ML estimates for real and hypothetical materials (not simulated directly):

Ca2Pd3Au (R-3m) by ML-r²SCAN → formation enthalpy -0.75 eV atom⁻¹
RuTi on amorphous HfSiO4 by ML-r²SCAN (remark: a learned potential made the glass; this method failed a lab check) → effective metal work function 4.12 eV
Li3FeCl2F6 (C2/m) by ML-HSE06 → predicted bandgap 1.96 eV
(21-30) Mg4InPSe4 surface (P63mc) by ML-r2SCAN+rVV10 → surface formation energy 0.65 J m⁻²